Rough figures, taken from calculations and perturbed at random.

In the approximate hybrid DFT (HSE06) description of Mg on In's site next to Ti on In's site in bixbyite In2O3 (Ia-3), the E<sub>b</sub> (isolated defects minus complex) for neutral defects is about 2.1 eV.
Result for a Sc-for-Ga substitution complexed with a Si-for-Ga substitution in wurtzite GaN, approximate hybrid DFT (HSE06) level, E<sub>b</sub> (isolated defects minus complex) for neutral defects: 0.0 eV.
The E<sub>b</sub> (isolated defects minus complex) for neutral defects for a Re-for-Mo substitution complexed with a S vacancy defect in 2H-MoS<sub>2</sub> (remark: the donor level of Re_Mo is probably too deep), according to approximate hybrid DFT (HSE06), is 1.02 eV.
Estimated E<sub>b</sub> (isolated defects minus complex) for neutral defects for a N-for-O substitution complexed with an O vacancy defect in wurtzite ZnO (P6<sub>3</sub>mc) (approximate hybrid DFT (HSE06)): 0.9 eV.
Approximate hybrid DFT (HSE06) puts the E<sub>b</sub> (isolated defects minus complex) for neutral defects for a Mg-for-Zn substitution complexed with a Mg-for-Zn substitution in B4 ZnO at about 0.06 eV.
Based on approximate hybrid DFT (HSE06), the E<sub>b</sub> (isolated defects minus complex) for neutral defects for F on S's site next to a vacancy of Mo in 2H-MoS2 (P63/mmc) is estimated at 2.35 eV.
With exchange and correlation described by approximate hybrid DFT (HSE06), the E<sub>b</sub> (isolated defects minus complex) for neutral defects for interstitial C next to interstitial C in 4H-SiC (P63mc) is 5.50 eV.
